formula	symmetry	functional	estimated bandgap energy [eV]
Sr2BiPtO6	Fm-3m	ML-HSE06	0.00